Formula; Space group; System; Method; Remark; Result
hexagonal zirconium titanium zinc antimonide Zr₃Ti₂ZnSb₃; P6₃/mcm; -; ML-r2SCAN+rVV10; -; predicted VBM–CBM gap 0.0 eV
triclinic LuRu₂B₂C; P1; -; ML-r2SCAN; -; predicted VBM–CBM gap 0.0 eV
tetragonal rubidium palladium boride Rb₃PdB₅; P4/mbm; Cu at an interstitial site; ML-HSE06; further charges may be stable; transition level ε(1+/0) measured from the VBM 1.5 eV
orthorhombic Mg-Rh-Al compound Mg₅Rh₆Al; Immm; -; ML-PBEsol; -; shear modulus of elasticity 74 GPa
monoclinic NaAlVO₄F; C2/c; -; ML-r2SCAN+rVV10; -; predicted VBM–CBM gap 3.7 eV
rhombohedral SrGeTe₂; R3̄m; -; ML-r2SCAN; -; B0 41 GPa
tetragonal Sc₅In₄B₂Pd₄; P4/mmm; -; ML-r2SCAN; -; unscreened plasma frequency 3.0 eV
tetragonal Ti-Mo-Zn compound Ti₃MoZn; I4mm; -; ML-r2SCAN; -; shear modulus of elasticity 47 GPa